Output of a DFT surrogate for possibly hypothetical materials.

With ML-HSE06, we obtain for a sulfur-on-niobium antisite defect (SNb) in NbCu2LiS4 (space group P31, trigonal) (remark: further charges may be stable) a transition level above valence band (+1/0) of 0.58 eV.